formula & space group & case & method & remark & result \\
\hline
amorphous Zr50Hf30La20 oxynitride with 40% N & - & - & ML-r²SCAN & a learned potential made the glass & ε(0) 26.5 \\
Cs$_{2}$PdF$_{3}$Cl & Amm2 & - & ML-HSE & - & predicted band gap 3.75 eV \\
Pm-3m MgPd(100) on Fm-3m PbTe(111) & - & - & ML-r2SCAN+rVV10 & this method failed a lab check & work of separation W$_{sep}$ 1.57 J m⁻² \\
KCu$_{4}$AsS$_{4}$ & P2$_{1}$ & C$_{S}$, defect formation energy minimized over growth conditions & ML-r2SCAN with HSE06 band edges & further charges may be stable & E$_{form}$ (E$_{F}$ at midgap) 3.80 eV \\
SrSi$_{2}$O$_{5}$ & Pbam & - & ML-r²SCAN & - & predicted band gap 5.49 eV \\
amorphous Al$_{2}$O$_{3}$ with a crystalline NbZrC$_{2}$ overlayer & - & - & ML-r²SCAN & a learned potential made the glass & unrelaxed work of adhesion 1.32 J m⁻² \\
non-crystalline Sc$_{0.7}$Si$_{0.3}$O$_{1.65}$ & - & - & ML-HSE & a learned potential made the glass & predicted gap with tail states 5.40 eV \\
LiSn4Os5 & C2/m & (110) surface & ML-r²SCAN & - & work function Φ 4.31 eV \\
LaOF & P4/nmm & Co$_{La}$ & ML-r2SCAN with HSE06 band edges & further charges may be stable & charge-state transition level (0/+1) referenced to the VBM 1.41 eV \\
Sc$_{4}$C$_{7}$ & P2$_{1}$/c & V$_{C}$ & ML-HSE & further charges may be stable & charge-state transition level (0/+1) referenced to the VBM 0.54 eV \\
BaSb$_{2}$O$_{6}$(11-20) [P-31m] covered by MoO$_{2}$(100) [P4$_{2}$/mnm] & - & - & ML-r2SCAN+rVV10 & this method failed a lab check & work of separation W$_{sep}$ 1.40 J m⁻² \\
Zn$_{4}$SbTe$_{2}$Cl(101) surface & I4/mmm & - & ML-r²SCAN & - & E$_{vac}$ − E$_{VBM}$ 5.32 eV \\
BaBi$_{4}$Sn$_{4}$O$_{15}$ & Cmc2$_{1}$ & - & ML-r²SCAN & - & elastic shear modulus 58 GPa \\
Hg2GeTe4 & P212121 & (001) surface, from the bulk band edges & ML-HSE & - & E$_{vac}$ − E$_{VBM}$ 5.23 eV \\
Pt$_{4}$AsS$_{7}$ & P1 & - & ML-r²SCAN & - & formation enthalpy -0.39 eV/atom \\
PtTe$_{2}$/monolayer MoTe$_{2}$ contact & - & - & ML-r2SCAN+rVV10 & - & rigid work of separation 0.28 J m⁻² \\
Ru(0001) [P6$_{3}$/mmc] covered by CaCd$_{2}$P$_{2}$(0001) [P-3m1] & - & - & ML-r2SCAN+rVV10 & this method failed a lab check & work of separation W$_{sep}$ 2.28 J m⁻² \\
Sr$_{2}$Bi$_{2}$O$_{5}$ & P2$_{1}$/m & Ge$_{Bi}$ & ML-HSE & further charges may be stable & charge-state transition level (0/+1) referenced to the VBM 1.78 eV \\
KBr(100) [Fm-3m] on a SiC(110) [F-43m] substrate & - & - & ML-r2SCAN+rVV10 with HSE06 band edges & - & valence band lineup (KBr measured from SiC) -1.89 eV \\
AuIn2 on InGaP2(001) & - & - & ML-r²SCAN & - & interface energy 0.74 J m⁻² \\
amorphous Hf$_{0.7}$Y$_{0.3}$O$_{1.85}$ in contact with monolayer MoS$_{2}$ & - & - & ML-r2SCAN with hybrid band edges & a learned potential made the glass; this method failed a lab check & conduction band lineup (Hf$_{0.7}$Y$_{0.3}$O$_{1.85}$ measured from MoS$_{2}$) 2.80 eV \\
Tl3Se3S & Cm & - & ML-r²SCAN & without LO-TO splitting & top zone-centre optical mode 354 cm-1 \\
Mg$_{8}$WO$_{4}$(SeO$_{4}$)$_{7}$ & Cmm2 & - & ML-r2SCAN, quasi-harmonic to first order & - & r2SCAN-calculated average linear thermal expansivity at room temperature 12.6 ppm/K \\
Ti & P63/mmc & dilute Sc solute & ML-r²SCAN & - & enthalpy of solution from the pure element 0.44 eV \\